Estimated by a model fitted to DFT

α-Al2O3, C_O-Cu_i pair | ML-HSE06 | binding energy (positive if they attract) (C_O(+4) + Cu_i(+3) → C_O–Cu_i(+7)): -2.71 eV
silicon, first-neighbour pair formed by substitutional B on the Si site and Ru at a site normally held by Si | surrogate HSE06 | binding energy, neutral complex from neutral partners: 1.3 eV